Na3GdI2Br4 (11-1) surface in P2_1/c, #14 | ML-r²SCAN+rVV10 | γ_surf: 0.24 J/m2
calcium platinum phosphide Ca2Pt6P in Fm-3m, #225, (110)-oriented surface | ML-r2SCAN | γ_surf: 1.31 J/m2
Ca-ended CaZrO3(010) covered by Ag(111) | ML-r²SCAN+rVV10 with HSE06 band edges | n-type SBH: 2.54 eV
cobalt mercury fluoride CoHgF4 in Pmn2_1, #31 | ML-HSE06 | electronic part of the relative permittivity (εel): 2.83
ZnBe4S5 in I-4m2 | ML-r²SCAN and r²SCAN+rVV10 | static dielectric constant: 7.4
amorphous W83Sb10Ga7 oxide | ML-r²SCAN+rVV10 (remark: a learned potential made the glass) | ρ: 5.37 g cm⁻³
Sc3InFe5Ru5 intermetallic in P1, #1, (10-1)-oriented surface | ML-r2SCAN | CO adsorption energy (r2SCAN): -2.56 eV
K2MgBr2Cl2 in Cmmm, #65 | ML-HSE06 | predicted band gap: 5.59 eV